Surrogate-model predictions

Q: What does ML-r2SCAN+rVV10 give for Y (0001) in contact with Ti-terminated TiB$_{2}$ (0001) (aluminium diboride structure) (remark: this method has passed no lab check, and failed one on pairs that react)?
A: The ideal work of separation (W$_{sep}$) is 3.17 J/m².

Q: What does ML-r2SCAN+rVV10 give for hexagonal Ta$_{3}$AlC$_{2}$ (0001) on 1T-PdTe$_{2}$ (0001)?
A: The separation work is 2.65 J/m².

Task: estimate the ML-r2SCAN+rVV10 result for orthorhombic Sr$_{3}$GeO (010) on orthorhombic Ag$_{2}$BaSnS$_{4}$ (001).
Answer: separation work 1.07 J/m²

Q: What does ML-r2SCAN+rVV10 give for tetragonal Zr$_{3}$Te (110) on tetragonal Ga$_{2}$AsP (112) [zincblende (110)] (remark: this method failed a lab check: work of separation)?
A: The separation work is 3.38 J/m².

Task: estimate the ML-r2SCAN+rVV10 result for hexagonal NiAs (10$\bar{1}$0) on tetragonal Sn (100).
Answer: separation work 1.32 J/m²

Q: What does ML-r2SCAN+rVV10 give for cubic ScPt (110) on cubic NaF (100) (remark: this method failed a lab check: work of separation)?
A: The separation work is 0.83 J/m².

Task: estimate the ML-r2SCAN+rVV10 result for Fm-3m Al(100) on I-42m Cu2CdGeTe4(001) (remark: this method failed a lab check: work of separation).
Answer: separation work 0.99 J/m²

Task: estimate the ML-r2SCAN+rVV10 result for fluorite-type NiSi$_{2}$ (110) on orthorhombic Zr$_{2}$Se (100).
Answer: separation work 1.69 J/m²

Task: estimate the ML-r2SCAN+rVV10 result for tetragonal Ta$_{4}$N$_{5}$ (100) on cubic LaS (100).
Answer: separation work 1.83 J/m²

Task: estimate the ML-r2SCAN+rVV10 result for Im-3m Li(110) on I4/mmm Dy2O2Te(103) (remark: this method failed a lab check: work of separation).
Answer: separation work 1.32 J/m²

Q: What does ML-r2SCAN+rVV10 give for TiO$_{2}$ (101) (P4$_{2}$/mnm) on cubic Rb$_{2}$S (111)?
A: The separation work is 0.36 J/m².

Q: What does ML-r2SCAN+rVV10 give for Ni (111) in contact with TaN-terminated Ta$_{2}$N ($\bar{1}$2$\bar{1}$1) (ε-Fe2N structure) (remark: this method has passed no lab check, and failed one on pairs that react)?
A: The ideal work of separation (W$_{sep}$) is 4.43 J/m².

Task: estimate the ML-r2SCAN+rVV10 result for hexagonal Ru (10$\bar{1}$1) on trigonal CaCd$_{2}$P$_{2}$ (0001) (remark: this method failed a lab check: work of separation).
Answer: separation work 2.58 J/m²

Task: estimate the ML-r2SCAN+rVV10 result for rhombohedral InGaZnO$_{4}$ (11$\bar{2}$0) on cubic GeTe (111).
Answer: separation work 0.86 J/m²

Task: estimate the ML-r2SCAN+rVV10 result for scheelite-type CaZnF$_{4}$ (112) on orthorhombic Rb$_{2}$S$_{3}$ (110).
Answer: separation work 0.54 J/m²

Q: What does ML-r2SCAN+rVV10 give for C15 YNi$_{2}$ (110) on rhombohedral PtTe (0001)?
A: The separation work is 2.17 J/m².

Q: What does ML-r2SCAN+rVV10 give for tetragonal Cu$_{2}$HgSiTe$_{4}$ (001) on tetragonal AgGaSe$_{2}$ (101)?
A: The separation work is 0.46 J/m².

Task: estimate the ML-r2SCAN+rVV10 result for Sc (0001) in contact with BaF$_{2}$ (110) (fluorite structure) (remark: this method failed a lab check: a work of adhesion's change between two substrates).
Answer: ideal work of separation (W$_{sep}$) 0.87 J/m²

Task: estimate the ML-r2SCAN+rVV10 result for Fm-3m Al(100) on Pa-3 MgSe2(110) (remark: this method failed a lab check: work of separation).
Answer: separation work 1.01 J/m²

Task: estimate the ML-r2SCAN+rVV10 result for CuPd (110) in contact with MoB$_{2}$ (10$\bar{1}$4) (rhombohedral MoB$_{2}$ structure) (remark: this method has passed no lab check, and failed one on pairs that react).
Answer: ideal work of separation (W$_{sep}$) 3.43 J/m²

Task: estimate the ML-r2SCAN+rVV10 result for orthorhombic BaI$_{2}$ (001) on tetragonal SrAu$_{2}$O$_{4}$ (110).
Answer: separation work 1.02 J/m²

Q: What does ML-r2SCAN+rVV10 give for orthorhombic PdSe$_{2}$ (001) on cubic PbS (100)?
A: The separation work is 0.45 J/m².

Task: estimate the ML-r2SCAN+rVV10 result for orthorhombic Zr$_{2}$Se (010) on tetragonal CuInS$_{2}$ (101) (remark: this method failed a lab check: work of separation).
Answer: separation work 2.28 J/m²

Q: What does ML-r2SCAN+rVV10 give for hexagonal Mg (0001) on cubic YPd$_{3}$ (111)?
A: The separation work is 2.36 J/m².

Task: estimate the ML-r2SCAN+rVV10 result for Pm-3m PrHg(110) on I-42d CuGaS2(110) (remark: this method failed a lab check: work of separation).
Answer: separation work 1.81 J/m²

Q: What does ML-r2SCAN+rVV10 give for orthorhombic PtSi (100) on fcc Rh (100)?
A: The separation work is 4.3 J/m².

Task: estimate the ML-r2SCAN+rVV10 result for orthorhombic Ti$_{6}$Ge$_{5}$ (110) on orthorhombic PbBr$_{2}$ (001) (remark: this method failed a lab check: work of separation).
Answer: separation work 1.17 J/m²

Task: estimate the ML-r2SCAN+rVV10 result for P63/mmc PdTe(0001) on P63/mmc SrCuAs(0001) (remark: this method failed a lab check: work of separation).
Answer: separation work 1.64 J/m²

Task: estimate the ML-r2SCAN+rVV10 result for hexagonal Hf$_{5}$Si$_{3}$ (0001) on cubic YSe (100).
Answer: separation work 1.88 J/m²

Q: What does ML-r2SCAN+rVV10 give for Re (0001) in contact with Zr-terminated CaZrO$_{3}$ (010) (orthorhombic perovskite structure) (remark: this method failed a lab check: a work of adhesion's change between two substrates)?
A: The ideal work of separation (W$_{sep}$) is 1.58 J/m².

Task: estimate the ML-r2SCAN+rVV10 result for orthorhombic BiInO$_{3}$ (100) on perovskite CaSnO$_{3}$ (010).
Answer: separation work 1.54 J/m²

Q: What does ML-r2SCAN+rVV10 give for cubic SrTl (111) on cubic YZn (111)?
A: The separation work is 1.81 J/m².